Estimated by a model fitted to DFT

Task: estimate the ML-predicted HSE06 result for a nearest-neighbor pair of Si at an O site and substitutional Ca on the Zr sublattice in monoclinic ZrO2 [P21/c] (remark: shallow levels aren't counted).
Answer: distance of the -1/-2 level below the conduction band 1.73 eV

Task: estimate the ML-predicted HSE06 result for the H_i-Li_i complex in 2H-MoS2 [P63/mmc] (remark: shallow levels aren't counted).
Answer: +2/0 level below the conduction band minimum 1 eV

Task: estimate the estimated HSE06 result for iodine on the oxygen site paired with rhenium at a beryllium site in wurtzite BeO (remark: shallow levels aren't counted).
Answer: +2/+1 thermodynamic level below the CBM 4.64 eV

Task: estimate the ML-predicted HSE06 result for the nearest-neighbour pair of the H_i defect and C at an interstitial site in HfO2 [Pca21] (remark: shallow levels aren't counted).
Answer: +5/+3 transition level relative to the CBM (downward) 3.24 eV